## NiSb on 6H-SiC(0001̄)
ML-DFT (r2SCAN) results
interfacial energy per unit area (γ_int): 1.52 J m⁻²

## Cs3W2NCl10 (I4/mmm), (101) surface, from the bulk band edges
ML-r2SCAN+U results
ionisation energy: 6.01 eV

## B4N (Cmc21), (130) surface
ML-DFT (r2SCAN) results
ionisation energy: 5.42 eV

## lutetium monosilicate (C2/c, #15)
ML-DFT (r2SCAN) results
high-frequency relative permittivity: 3.30

## Sr3BiP (P4/mbm)
ML-r2SCAN+rVV10 results
shear modulus of elasticity: 22.6 GPa

## SiO₂/largely disordered Ca₃Al interface
ML-DFT (r2SCAN) results
remark: a learned potential made the glass; this method failed a lab check
effective work function: 2.91 eV

## In(001)/single-layer WS₂ contact
ML-r2SCAN+rVV10 results
rigid work of separation: 0.38 J m⁻²

## wesselsite (strontium copper tetrasilicate)
ML-r2SCAN and HSE06 results
static relative permittivity: 5.89

## K₄Gd₂Cu₄RuO₁₃ (I222, #23)
ML-DFT (r2SCAN) results
effective mass of electrons: 2.64 m_e

## TlAuF6 (R-3), (11-20) surface, from the bulk band edges
ML-DFT (r2SCAN) results
ionisation energy: 9.43 eV

## Ta4Ga2C (P-3m1)
ML-DFT (r2SCAN) results
intraband plasma frequency: 3.83 eV

## Mg₈As₅N (I4̄, #82)
ML-r2SCAN+rVV10 results
bulk modulus B0: 66 GPa

## Pt3Mg on amorphous HfO2 with 2 O/nm² between them
ML-DFT (r2SCAN) results
remark: a learned potential made the glass; this method failed a lab check
effective work function: 5.00 eV

## KLiMnAs₂O₆ (P2₁, #4), at T = 300 K
ML-r2SCAN+U results
isotope-pure lattice thermal conductivity (LTC): 1.16 W/(m·K)

## Sc₆Cu₉Si₅Sn (Immm, #71)
ML-DFT (r2SCAN) results
intraband plasma frequency: 2.70 eV

## TiGa3 (Pm-3m), (111) surface
ML-DFT (r2SCAN) results
specific surface energy: 0.66 J m⁻²